1. ScSbSe<sub>3</sub> (space group Pnma, no. 62), N at the Se position (NSe): ML-r2SCAN with HSE06 band edges (remark: further charges may be stable) acceptor level (0/1-) above E<sub>v</sub> 0.01 eV
2. (100) zinc metaborate surface (space group Fd-3m, no. 227): ML-DFT-r2SCAN DFT-r2SCAN adsorption energy of atomic hydrogen 0.25 eV